{"formula": "Pd₉WZr₂", "sg": "P4/mmm", "xc": "ML-r2SCAN", "plasmonic quality factor −ε_1/ε_2 at 633 nm": 0.00}
{"formula": "Au₈Sn₃Cu₃Cd₄Mg₆Ba₆", "sg": "Cm", "xc": "ML-r2SCAN", "plasmonic quality factor −ε_1/ε_2 at 633 nm": 0.34}
{"formula": "TiLa₈", "sg": "I4/mmm", "xc": "ML-r2SCAN", "plasmonic quality factor −ε_1/ε_2 at 633 nm": 0.75}
{"formula": "Zr2Be3SiNi6Os", "sg": "F-43m", "xc": "ML-r2SCAN", "plasmonic quality factor −ε_1/ε_2 at 633 nm": 0.03}